Calculated results with some random noise added

We ran approximate DFT-HSE06 on Y on Hf's site next to interstitial H in monoclinic HfO2 (P21/c) and found that its donor level (+/0) above Ev is 0.3 eV.

We ran approximate DFT-HSE06 on N(O)–Si(Sc) in bixbyite scandium oxide and found that its triple donor level (3+/2+) above Ev is 1.62 eV.